Crystal & Method & Schottky barrier to the conduction band [eV] \\
\hline
Mg$_2$SiO$_4$ (100)–Ru (0001) interface & ML-r2SCAN+rVV10 with HSE06 band edges & 3.43 \\
LaAlO$_3$ (10$\bar{1}$4)–Cd (0001) interface & ML-r2SCAN+rVV10 with HSE06 band edges & 1.25 \\
Li$_3$PO$_4$ (010)–Ir (111) interface & ML-r2SCAN+rVV10 with HSE06 band edges & 4.75 \\
α-cristobalite-structured SiO$_2$ (111)–Cd (0001) interface & ML-r2SCAN+rVV10 with HSE06 band edges & 4.55 \\